Estimated by a model fitted to DFT

Q: What does ML-estimated HSE06 give for a sodium atom occupying a silicon site paired with tellurium replacing a nitrogen atom in β-Si3N4?
A: The stabilization energy of the pair in Na_Si(0) + Te_N(+1) → Na_Si–Te_N(+1) is 3.7 eV.

Q: What does ML-HSE06 give for the nearest-neighbour pair of Mo occupying one Hf site and the Hf monovacancy in monoclinic HfO2 (P21/c)?
A: The binding energy (positive if they attract) (Mo_Hf(0) + v_Hf(-4) → Mo_Hf–v_Hf(-4)) is 0.22 eV.

Q: What does surrogate HSE06 give for In occupying one Si site paired with one N atom in an interstitial position at nearest-neighbour distance in diamond cubic Si?
A: The binding energy (Fermi level at mid-gap) is 1.02 eV.

Q: What does estimated HSE06 give for the La_Zn-O_i pair in InGaZnO4 (P2/m) (an ordered alloy)?
A: The complex binding energy with E_F at the valence band's top is -0.34 eV.

Task: estimate the surrogate HSE06 result for Fe on Al's site next to Zr on Al's site in wurtzite AlN.
Answer: fixed-charge binding energy for Fe_Al(-1) + Zr_Al(-1) → Fe_Al–Zr_Al(-2) 0.38 eV

Task: estimate the surrogate HSE06 result for Al at a Si site next to I substituting for O in alpha-quartz SiO2 (P3221).
Answer: binding energy (positive if they attract) (Al_Si(-1) + I_O(0) → Al_Si–I_O(-1)) 0.58 eV

Task: estimate the ML-predicted HSE06 result for a complex of N at a site normally held by Sb and the As_Sb substitutional defect at nearest-neighbour separation in cubic GaSb.
Answer: Fermi-level-dependent binding energy at mid-gap -0.06 eV

Task: estimate the ML-estimated HSE06 result for an interstitial H atom in the first coordination shell of a single Pt atom replacing Ge in diamond-cubic Ge (Fd-3m).
Answer: energy lowering upon pairing, Pt_Ge(0) + H_i(+1) → Pt_Ge–H_i(+1) 0.91 eV